Task: estimate the ML-r²SCAN result for Sr5Os3O15Cl [R-3] (at 300 K).
Answer: tunnelling contribution as a percentage of thermal conductivity 30.4

Task: estimate the ML-r²SCAN result for tetragonal Sr₄ZnIn₃ [P4/mmm].
Answer: width of the energy range where the principal components of Re ε differ in sign 0.000 eV

Task: estimate the ML-r²SCAN result for Sc2CoPt [Fm-3m].
Answer: plasmonic FOM (−Re ε/Im ε) at 633 nm 0.07

Task: estimate the ML-HSE06 result for tetragonal K₂Sr₂TaF₁₁ [I4/mcm].
Answer: estimated smallest same-k valence-to-conduction gap with SOC 7.45 eV

Q: What does ML-r2SCAN with HSE06 band edges give for the TaPt₃/aluminum nitride (0001) interface (remark: this method failed a lab check)?
A: The hole Schottky barrier is 2.65 eV.

Q: What does ML-r²SCAN give for orthorhombic Sc₃Ni₄Co [Pmmm]?
A: The single-crystal elastic constant C66 is 67.9 GPa.

Task: estimate the ML-HSE06+D3 result for monoclinic GaNOF₄ [P2₁].
Answer: total magnetic moment per atom 0.000 μB per atom

Q: What does ML-r2SCAN+rVV10 give for BaNbO₃ (100) [Pm3̄m] grown on vanadium (110) [Im3̄m]?
A: The contact potential difference Φ(BaNbO₃) − Φ(V) is -2.44 eV.

Task: estimate the ML-r2SCAN+rVV10 result for monoclinic Gd(SH)₂I [P2₁/m].
Answer: m*_DOS (electrons) 5.7 m_e

Q: What does ML-r2SCAN with HSE06 band edges give for an As substitutional on O in orthorhombic BaNdGaO₄ [P2₁2₁2₁] (growth conditions most conducive to defect formation) (remark: further charges may be stable)?
A: The formation energy E_f of the defect with charge -1 for a Fermi level at the top of the valence band is 5.90 eV.

Task: estimate the ML-r2SCAN+rVV10 shifted to the HSE06 gap result for Rb2Sc4TiCdSe10 [P42/n].
Answer: n at 589 nm 3.21

Task: estimate the ML-r2SCAN+U shifted to the HSE06 gap result for LiEuSnF6 [P-31c].
Answer: estimated excess of the optical onset over the energy gap 0.055 eV